ML-HSE06 + spin-orbit coupling gives GaP/AlAs0.8125P0.1875 on GaAs(001) (remark: this method failed a lab check) a valence band offset Ev(GaP) − Ev(AlAs₀.₈₁₂₅P₀.₁₈₇₅) of 0.37 eV.